{"compound": "orthorhombic Cd2MnSe3", "space_group": "No. 44", "method": "ML-hybrid DFT (HSE06)", "ε_inf": 5.74}
{"compound": "tetragonal K2MgSnO4", "space_group": "No. 82", "method": "ML-DFT (r2SCAN)", "ε_inf": 2.83}
{"compound": "triclinic BaSr(O2)2", "space_group": "No. 2", "method": "ML-DFT (r2SCAN)", "ε_inf": 3.26}
{"compound": "monoclinic Cs2UO2F4", "space_group": "No. 14", "method": "ML-hybrid DFT (HSE06)", "ε_inf": 2.38}
{"compound": "monoclinic KYSb4O12", "space_group": "No. 4", "method": "ML-hybrid DFT (HSE06)", "ε_inf": 3.38}
{"compound": "tetragonal ZnGa2SiN4", "space_group": "No. 82", "method": "ML-DFT (r2SCAN)", "r2SCAN electronic dielectric constant": 5.12}
{"compound": "ScTaAl2Co2Sb2As2", "space_group": "I-42d", "method": "ML-hybrid DFT (HSE06)", "ε_inf": 17.2}
{"compound": "monoclinic Ag2ZnSnS4", "space_group": "No. 7", "method": "ML-hybrid DFT (HSE06)", "ε_inf": 5.85}
{"compound": "trigonal BiGaWO6", "space_group": "No. 159", "method": "ML-DFT (r2SCAN)", "r2SCAN electronic dielectric constant": 5.32}
{"compound": "La2NiO4", "space_group": "P42/ncm", "method": "ML-HSE06, on the structure from r²SCAN+U", "ε_inf": 4.51}
{"compound": "Ag2MgF8", "space_group": "P4/mcc", "method": "ML-DFT (r2SCAN)", "r2SCAN electronic dielectric constant": 2.86}
{"compound": "rhombohedral Al7Te10", "space_group": "No. 155", "method": "ML-DFT (r2SCAN)", "r2SCAN electronic dielectric constant": 6.87}
{"compound": "rhombohedral MgLiF6", "space_group": "No. 148", "method": "ML-DFT (r2SCAN)", "r2SCAN electronic dielectric constant": 2.65}
{"compound": "tetragonal KAgSe2", "space_group": "No. 127", "method": "ML-r²SCAN and r²SCAN+rVV10", "ε_inf": 7.22}
{"compound": "tetragonal CrTiNbO6", "space_group": "No. 113", "method": "ML-HSE06, on the structure from r²SCAN+U", "ε_inf": 5.62}
{"compound": "trigonal Ca3Cu2Zn2P4", "space_group": "No. 164", "method": "ML-DFT (r2SCAN)", "ε_inf": 10.5}
{"compound": "Zn3Be2S5", "space_group": "Cm", "method": "ML-DFT (r2SCAN)", "ε_inf": 5.22}
{"compound": "hexagonal Sr2SiSnH12", "space_group": "No. 187", "method": "ML-hybrid DFT (HSE06)", "ε_inf": 3.84}
{"compound": "monoclinic NaCdTlS3", "space_group": "No. 15", "method": "ML-DFT (r2SCAN)", "ε_inf": 5.70}
{"compound": "tetragonal Fr3Mn2Br7", "space_group": "No. 139", "method": "ML-r²SCAN+U+rVV10 and HSE06", "ε_inf": 3.25}
{"compound": "tetragonal CsTiB2O5", "space_group": "No. 92", "method": "ML-hybrid DFT (HSE06)", "ε_inf": 2.89}
{"compound": "triclinic Al6In5Ga9Se25", "space_group": "No. 1", "method": "ML-DFT (r2SCAN)", "r2SCAN electronic dielectric constant": 6.81}
{"compound": "rhombohedral SrCa2V2O8", "space_group": "No. 148", "method": "ML-hybrid DFT (HSE06)", "ε_inf": 3.54}
{"compound": "monoclinic GaSb3Se6", "space_group": "No. 9", "method": "ML-r²SCANh", "ε_inf": 10.1}
{"compound": "triclinic Sr4ZrN4", "space_group": "No. 2", "method": "ML-DFT (r2SCAN)", "ε_inf": 5.77}
{"compound": "triclinic Ba3AlPIrO9", "space_group": "No. 2", "method": "ML-DFT (r2SCAN)", "r2SCAN electronic dielectric constant": 4.04}
{"compound": "hexagonal NaAlSiO4", "space_group": "No. 173", "method": "ML-DFT (r2SCAN)", "ε_inf": 2.33}
{"compound": "tetragonal LaNbS4", "space_group": "No. 141", "method": "ML-hybrid DFT (HSE06)", "ε_inf": 5.62}
{"compound": "monoclinic BaMg3GeI4", "space_group": "No. 8", "method": "ML-r²SCANh", "ε_inf": 4.97}
{"compound": "Sr7BaPt2O12", "space_group": "R32", "method": "ML-DFT (r2SCAN)", "ε_inf": 4.30}
{"compound": "Mg12Be8Te5Se15", "space_group": "P-1", "method": "ML-DFT (r2SCAN)", "r2SCAN electronic dielectric constant": 5.23}
{"compound": "Mg2InFe3GeS10", "space_group": "P-1", "method": "ML-r²SCAN and HSE06", "ε_inf": 6.06}